# Output of a DFT surrogate (not first-principles results)

Mn₂Pd₆B in P4/mmm; ML-DFT (r2SCAN); plasma frequency ωp 4.08 eV
Ni₁₃Cd₉ in P3̄m1; ML-DFT (r2SCAN); plasma frequency ωp 3.96 eV
ZnIn4Ga20Cu3 in Cm; ML-DFT (r2SCAN); plasma frequency ωp 5.59 eV
Ca2In2Ga3Cu4Ni3 in Pm; ML-DFT (r2SCAN); plasma frequency ωp 4.93 eV
Sc4Pd5Pt7 in I4/m; ML-DFT (r2SCAN); plasma frequency ωp 3.23 eV
Fe₂AlO₄ in Fd3̄m; ML-r2SCAN+U; plasma frequency ωp 1.49 eV
Sc₈SnSe₄S₃ in R3̄m; ML-DFT (r2SCAN); plasma frequency ωp 3.34 eV
Mg₄Cu₃Au in P4/mmm; ML-DFT (r2SCAN); plasma frequency ωp 7.99 eV
La₁₈Zr₂Ga₃Si₃Sn₃ in Fmm2; ML-DFT (r2SCAN); plasma frequency ωp 1.46 eV
SnAuS₂ in R3̄m; ML-r2SCAN+rVV10; plasma frequency ωp 3.87 eV
MgAgZnAl in F4̄3m; ML-DFT (r2SCAN); plasma frequency ωp 7.64 eV
YCuSr2 in P4/mmm; ML-DFT (r2SCAN); plasma frequency ωp 3.07 eV
BaSrIn₂Sn₂Pd₄ in P4/nmm; ML-DFT (r2SCAN); plasma frequency ωp 4.36 eV
Zr₃TiGa₄SnRh₉ in P4/mmm; ML-DFT (r2SCAN); plasma frequency ωp 3.69 eV
V₃Ni₂Ir₃ in Immm; ML-DFT (r2SCAN); plasma frequency ωp 3.87 eV
GdGa₈Ge₄Te₄ in Cm; ML-r2SCAN+rVV10, from the Fermi surface; mean plasma energy ħω_p 2.05 eV
YRh₂B₂Sr in I4/mmm; ML-r2SCAN, from the Fermi surface; mean plasma energy ħω_p 3.63 eV
LaAuCu₂ in Amm2; ML-r2SCAN+rVV10; plasma frequency ωp 4.16 eV
MnPd14In in P4/mmm; ML-DFT (r2SCAN); plasma frequency ωp 4.67 eV
Sr₂Y₃Mn₈Pt₃ in I4; ML-DFT (r2SCAN); plasma frequency ωp 1.71 eV
Ir₄AlGe₃ in R3; ML-r2SCAN, from the Fermi surface; mean plasma energy ħω_p 2.74 eV
Y2ScZrP4 in P2/m; ML-DFT (r2SCAN); plasma frequency ωp 4.20 eV
GaIrBe₄ in F4̄3m; ML-r2SCAN, from the Fermi surface; mean plasma energy ħω_p 2.41 eV
LaMg₃Cu₈ in R3m; ML-DFT (r2SCAN); plasma frequency ωp 3.95 eV
Sn₂GeBi₆S₃ in C2/m; ML-r2SCAN+rVV10; plasma frequency ωp 3.77 eV
Ni₉GaIn₂ in P4/mmm; ML-DFT (r2SCAN); plasma frequency ωp 3.90 eV
Y₂Co₅Ni₅PtRh₆ in R3m; ML-r2SCAN, from the Fermi surface; mean plasma energy ħω_p 3.29 eV
ZnPt6Sb in Fm-3m; ML-DFT (r2SCAN); plasma frequency ωp 3.13 eV
La₂RuSi₂ in C2/m; ML-DFT (r2SCAN); plasma frequency ωp 1.91 eV
TiAuNbLi in Pmmm; ML-DFT (r2SCAN); plasma frequency ωp 4.53 eV
Y₂AgGa in Fm3̄m; ML-DFT (r2SCAN); plasma frequency ωp 3.14 eV
Zr₂Sc₂Ir₃Au in Fmmm; ML-DFT (r2SCAN); plasma frequency ωp 4.36 eV